Estimated by a model fitted to DFT

crystal & theory & remark & work of separation [J/m²] \\
\hline
P21/m Ta2Se3(10-1) on Fd-3m MgCu2(110) & estimated r2SCAN+rVV10 & - & 1.21 \\
LaPt2(100) (Fd-3m) on top of PbS(100) (Fm-3m) & estimated r2SCAN+rVV10 & this method failed a lab check: work of separation & 1.45 \\
NiS(02-21) (R3m) on top of ScPt(110) (Pm-3m) & estimated r2SCAN+rVV10 & - & 2.47 \\
Pm-3m BaNbO3(110) on P21/m Ta2Se3(10-1) & estimated r2SCAN+rVV10 & - & 0.95 \\
ZrSi(010) (Cmcm) on top of PdCoO2(0001) (R-3m) & estimated r2SCAN+rVV10 & - & 4.88 \\
TmTl(110) (Pm-3m) on top of YH2(111) (Fm-3m) & estimated r2SCAN+rVV10 & - & 1.49 \\
InBi(102) (P4/nmm) on top of BiNbO4(010) (Pnna) & estimated r2SCAN+rVV10 & this method failed a lab check: work of separation & 0.51 \\
P63/mmc Be(10-10) on P6/mmm YCo5(10-10) & estimated r2SCAN+rVV10 & - & 4.27 \\
GaAs(100) (F-43m) on top of BeTe(100) (F-43m) & estimated r2SCAN+rVV10 & - & 1.54 \\
Fm-3m ThSe(100) on Pm-3m ThTe(110) & estimated r2SCAN+rVV10 & - & 1.15 \\
Pm-3m LaCd(111) on I4/mmm Gd2BiO2(001) & estimated r2SCAN+rVV10 & - & 2.41 \\
CoAl(110)/LaGaO3(100) (orthorhombic perovskite type) stack & estimated r2SCAN+rVV10 & this method failed a lab check: a work of adhesion's change between two substrates & 1.67 \\
Ag2SeO4(001) (Fddd) on top of La2O3(0001) (P-3m1) & estimated r2SCAN+rVV10 & - & 0.91 \\
Al(111) (Fm-3m) on top of PtTe(0001) (R-3m) & estimated r2SCAN+rVV10 & - & 0.83 \\
MoP(10-11) (P-6m2) on top of Ir3Si(001) (I4/mcm) & estimated r2SCAN+rVV10 & - & 4.56 \\
Pm-3m HfRu(100) on Fm-3m Au(100) & estimated r2SCAN+rVV10 & - & 4.21 \\